Machine-learning estimates for possibly hypothetical materials:

LiPt5Cu2Zn2Se2 (P4/mmm)
functional: ML-PBEsol
bulk modulus: 132 GPa

LuYS3 (Cmcm, #63)
functional: ML-r²SCAN+rVV10
bulk modulus: 88 GPa

Sc2CoRh5B2 (P4/mbm, #127)
functional: ML-r²SCAN
bulk modulus: 213 GPa

Ca8V3Ga4PO24 (P1, #1)
functional: ML-r²SCAN+U
bulk modulus: 139 GPa

Na2Sr3PaGe2Se10 (C2, #5)
functional: ML-r²SCAN+rVV10
bulk modulus: 35.1 GPa

HoMnPS (Pnma, #62)
functional: ML-r²SCAN+rVV10
bulk modulus: 79 GPa

LiB11TiO13 (P3m1, #156)
functional: ML-r²SCAN
bulk modulus: 119 GPa

TbCu(TeO4)(OH)3 (Pnma)
functional: ML-r²SCAN+U
bulk modulus: 73 GPa

Rb2CO3 (P3m1)
functional: ML-r²SCAN+U
bulk modulus: 28.7 GPa

AgSnSbAsPd4 (P4mm)
functional: ML-r²SCAN+rVV10
bulk modulus: 126 GPa

Fe3Cu2NO9 (R3m)
functional: ML-r²SCAN+U
bulk modulus: 168 GPa

SrCuGa2Al (I-4m2)
functional: ML-r²SCAN
bulk modulus: 68 GPa

CoFe2Al3CuO10 (R3m, #160)
functional: ML-r²SCAN+U
bulk modulus: 209 GPa

ZnIn4Sb4S (Cm, #8)
functional: ML-r²SCAN+rVV10
bulk modulus: 48.2 GPa

NaLuF4 (C2/m, #12)
functional: ML-r²SCAN
bulk modulus: 66 GPa

Sc7Ni2Ga (Cmc21)
functional: ML-r²SCAN
bulk modulus: 74 GPa